Values estimated by a neural network for possibly hypothetical materials (not simulated directly)

According to ML-DFT (r2SCAN), Au4Ga (space group P6/mmm, No. 191) has a luminous transmittance of a 10 nm thick film of 32.3 %.
At the ML-HSE06 + SOC level, the AlAs1−xPx (x = 0.4375)/In0.5625Al0.1875Ga0.25As heterojunction (substrate: GaAs(001)) shows an estimated E_g(In0.5625Al0.1875Ga0.25As) of 0.97 eV.
According to ML-r²SCAN shifted to the HSE06 gap, Ba2CaSi2S6 (space group R-3m) has an estimated absorption onset energy minus bandgap of 0.582 eV.
According to ML-DFT (r2SCAN), Y4HfNi5 (space group P4/mmm) has an atomic volume of 18.5 Å^3/atom.
At the ML-DFT (r2SCAN) level, CsZnRuF6 (space group P-31c, No. 163) shows an energy separation to the next valence band of the same spin of 0.001 eV.
At the ML-r²SCAN shifted to the HSE06 gap level, Ga12O17 (space group C2/m, No. 12) shows a Δn(589 nm) of 0.038.
According to ML-r²SCAN+U, BiFeIn2O6 (space group R3) has an average phonon frequency ⟨ω⟩ of 298 1/cm.
At the ML-DFT (r2SCAN) level, CaMgAu2N2 (space group P-3m1, No. 164) shows a transverse sound velocity of 2.12 km s⁻¹.
According to ML-DFT (r2SCAN), a Ba2Cu4BiSb3(112) slab (space group P-4m2, No. 115) has a direction-averaged surface stress (tensile positive) of 0.73 N/m.
At the ML-DFT (r2SCAN) level, Hf3TiNi4Ge4 (space group Pm) shows a best-axis ρλ of 47.8 ×10⁻¹⁶ Ω m².
According to ML-DFT (r2SCAN), fcc Cr has a vibrational Helmholtz energy A_vib at 298 K of 13 meV/atom.
According to ML-DFT (r2SCAN), CaMgO2 (space group Pna21, No. 33) has a conduction-band Fröhlich electron–phonon coupling constant of 1.84.
According to ML-DFT (r2SCAN), SrAg9Mg3 (space group C2/m, No. 12) has an imaginary part of the interband dielectric function at 1.25 eV of 24.0.
At the ML-DFT (r2SCAN) level, BaCa3O4 (space group P-62c, No. 190) (at 300 K) shows a median lifetime of the phonons responsible for heat conduction of 5.0 ps.
At the ML-DFT (r2SCAN) level, Sr6Zn2Ga9Cu12MoPt3 (space group P4/mmm, No. 123) shows an estimated E_g^SOC of 0.00 eV.
At the ML-DFT (r2SCAN) level, Zn8Ga2Al (space group C2/m, No. 12) shows an imaginary part of the interband dielectric function at 0.75 eV of 75.
According to ML-DFT (r2SCAN), Ti2NbMo (space group F-43m) has a spin polarization P at the Fermi energy of 19 %.
According to ML-DFT (r2SCAN), Sr5NbGaPd5 (space group I4/m) has a ΔH_f (incl. SOC) of -0.50 eV per atom.
At the ML-r²SCAN+rVV10 level, C7H9N2NaO6 (space group P-1) shows a DOS effective mass m*_DOS (holes) of 8.1 m0.
At the ML-DFT (r2SCAN) level, ScMgRu2 (space group Fm-3m) shows a ⟨ε_2^inter⟩ (800–2500 nm) of 31.6.
According to ML-DFT (r2SCAN), Y2MgHfAs4 (space group P2/m, No. 10) has an imaginary part of the interband dielectric function at 1.25 eV of 13.0.
At the ML-DFT (r2SCAN) level, K2Cr3In4AgAs4 (space group I4mm) shows an imaginary part of the interband dielectric function at 0.5 eV of 18.7.
According to ML-r²SCAN+U, KCuPO4 (space group Pbca, No. 61) has a Curie–Weiss θ of -26 K.
According to ML-DFT (r2SCAN), La6VAs2 (space group P-62m, No. 189) has a reflectance at 633 nm of 57.8 %.